{"formula": "YNd7Si6Se3S21", "sg": "C2/c", "xc": "ML-r²SCAN", "heat of formation [eV per atom]": -1.65}
{"formula": "Rh6Ni5Cr", "sg": "Cmmm", "xc": "ML-r2SCAN, quasi-harmonic to first order", "α_V/3 at 300 K (r2SCAN) [10⁻⁶/K]": 10.4}
{"formula": "YInSe3", "sg": "R3m", "xc": "ML-r2SCAN+rVV10", "hole effective mass m_h* [mₑ]": 0.88}
{"formula": "In2Zn4Te4AsP", "sg": "Imm2", "case": "Zn-site vacancy (V_Zn), under the most favorable growth conditions for the defect", "xc": "ML-r2SCAN+rVV10 with HSE06 band edges", "remark": "further charges may be stable", "ΔH_f (E_F = E_VBM + E_g/2) [eV]": 0.98}
{"formula": "glassy Ge0.49Te0.44S0.07", "xc": "ML-r2SCAN+D3", "remark": "a learned potential made the glass", "estimated E_g excluding tail states [eV]": 1.03}
{"formula": "Ge16H8Cl2Nd2N4O2", "sg": "Fdd2", "xc": "ML-HSE", "remark": "4f levels left out", "estimated energy band gap [eV]": 1.67}
{"formula": "CoTc/Al2O3 interface", "xc": "ML-r²SCAN", "remark": "a learned potential made the glass", "work of adhesion W_ad for rigid separation [J m⁻²]": 1.93}
{"formula": "ScVCa2O6", "sg": "P2_1/c", "xc": "ML-r²SCAN", "estimated energy band gap [eV]": 2.12}